{"compound": "FeTi2O5", "space_group": "C2/c, No. 15", "method": "ML-r2SCAN+U and HSE06", "electronic permittivity": 5.73}
{"compound": "C7H7BrO", "space_group": "P21, No. 4", "method": "ML-r²SCAN", "electronic permittivity": 2.93}
{"compound": "Mg4TiBe2Te4S4", "space_group": "C2/c", "method": "ML-r²SCAN", "electronic permittivity by r2SCAN": 7.38}
{"compound": "Na3MoBr6", "space_group": "P-31c", "method": "ML-HSE06", "electronic permittivity": 3.08}
{"compound": "Zn2YSbN4", "space_group": "Pmn21, No. 31", "method": "ML-HSE06", "electronic permittivity": 5.70}
{"compound": "Ti2BiO10", "space_group": "P21212", "method": "ML-r²SCAN", "electronic permittivity by r2SCAN": 5.08}
{"compound": "Ca4Bi2O9", "space_group": "P-3c1, No. 165", "method": "ML-PBE0", "electronic permittivity": 3.72}
{"compound": "Zn2Ge2PbO7", "space_group": "P-1", "method": "ML-HSE06", "electronic permittivity": 3.41}